| crystal | symmetry | case | method | remark | result |
|---|---|---|---|---|---|
| monoclinic Ba4Ta2WO12 | Cm | - | ML-DD-r2SCANH with spin-orbit coupling | - | predicted band gap 4.9 eV |
| monoclinic MnFeHfN3 | Pm | - | ML-r²SCAN | - | predicted band gap 0.0 eV |
| tetragonal La3Nb18AlN20 | I-42m | - | ML-r2SCAN+rVV10 | - | plasma frequency 2.7 eV |
| C2/c SrAl4O7(110) on Fm-3m Na2O(110) | - | - | ML-r2SCAN+rVV10 with HSE06 band edges | - | valence offset (film less substrate) -1.0 eV |
| orthorhombic RbPH2 | Pmmn | - | ML-r2SCAN+rVV10 | - | hole mass 0.8 m_e |
| Ti5O2Br | C2/c | (11-1) surface | ML-r²SCAN | - | surface energy 1.2 J/m² |
| tetragonal V4ZnSb2 | I4/mcm | (101) slab | ML-r²SCAN | - | work function 4.4 eV |
| orthorhombic TiSn2Se6 | Pmma | - | ML-r2SCAN+rVV10 | without LO-TO splitting | top optical phonon 282 cm⁻¹ |
| monoclinic Sr2SiO4 | P21/c | hydrogen interstitial, optimal growth conditions for forming the defect | ML-r2SCAN with HSE06 band edges | further charges may be stable | formation energy with Fermi level in mid gap 1.2 eV |
| amorphous Zr55Si34Hf11 oxide | - | - | ML-r²SCAN | a learned potential made the glass | static dielectric constant 14 |
| orthorhombic copper monotelluride (001) with a rhombohedral nickel carbide (10-14) overlayer | - | - | ML-r2SCAN+rVV10 | this method failed a lab check | work of separation 1.8 J/m² |
| amorphous SiO2/HfO2 with an oxide layer of 50% Ge and 50% Tb | - | - | ML-r²SCAN | a learned potential made the glass; this method failed a lab check; the HfO2 is largely crystalline | threshold shift -0.21 V |
| triclinic Ba3Ga4O9 | P-1 | - | ML-r2SCAN0 | - | static permittivity 10 |
| tetragonal La2Mg4GaFe3O12 | P4/nmm | - | ML-r2SCAN+U | - | mean electron mass 1.4 electron masses |
| monoclinic Rb4Ba13Hg2Te13Se4 | Cm | (20-3) slab, from the bulk band edges | ML-HSE06 | - | ionization potential 4.6 eV |
| orthorhombic NaCu2NbS4 | Ama2 | copper monovacancy | ML-HSE06 | further charges may be stable | transition level above valence band (0/-1) 0.3 eV |
| cubic VFeSb(100)/6H silicon carbide (10-10) heterointerface | - | - | ML-r2SCAN+rVV10 with HSE06 band edges | - | valence offset (film less substrate) 0.8 eV |
| hexagonal Ga2FeCu2Rh | P-6m2 | neutral iron monovacancy, at the Fe-rich extreme | ML-r²SCAN | - | defect formation energy 0.3 eV |
| aluminum(001)/sodium oxide (111) stack | - | - | ML-r2SCAN+rVV10 with HSE06 band edges | - | electron barrier 2.5 eV |
| monoclinic Sr4Ga(ThN2)N3 | P21/c | - | ML-r²SCAN | - | shear modulus 44 GPa |
| K2Al4O7 | P-1 | - | ML-GGA-PBEsol | - | static permittivity 9 |
| In0.5Al0.5As/Hg0.6875Zn0.125Cd0.1875S on In0.625Al0.375As(001) | - | - | ML-HSE06+SOC | this method failed a lab check | hole barrier from the first layer into the second 0.5 eV |
| rhombohedral Sr2CuO2Br | R-3m | strontium antisite on the copper site | ML-DD-RSH-CAM | further charges may be stable | transition level above valence band (0/-1) 4.9 eV |
| Sr6CaRu2O12 | C2/m | - | ML-r2SCAN+U and HSE06 | - | electronic permittivity 4.4 |